interface between Ta2C and Ga2AsSb(001) / ML-r2SCAN with HSE06 band edges (remark: this method failed a lab check) / Schottky barrier height for electrons 0.0 eV
BaLa3Ir8 (space group P31m, trigonal) / ML-r2SCAN / E_f -0.6 eV/atom
CaZn2P2(0001) [P-3m1] on top of Cr(110) [Im-3m], lattice match 2 / ML-r2SCAN+rVV10 (remark: this method failed a lab check) / W_sep 2.5 J/m²
P63/mmc Ti2AlN(0001) on F-43m AlP(110) / ML-r2SCAN+rVV10 with HSE06 band edges (remark: this method failed a lab check) / Schottky barrier height for electrons 0.4 eV
In0.5625Ga0.4375As/In0.0625Al0.9375As0.9375Sb0.0625 on InP(001) / ML-HSE06 with spin–orbit coupling (remark: this method failed a lab check) / conduction band discontinuity ΔEc (positive if higher in the second layer) 0.7 eV
LiMg3AlTeSe4 (space group R-3m, rhombohedral), temperature: 300 / ML-r2SCAN+rVV10 / Tr(κL)/3 of the isotopically pure material at 300 K (BTE, r2SCAN functional) 4 W/m-K
RuBr2I (space group C2/m, monoclinic) / ML-r2SCAN+rVV10 / effective mass (holes) 2.8 m₀
YIrC (010) (space group Cmcm, orthorhombic) / ML-r2SCAN / electron work function 3.6 eV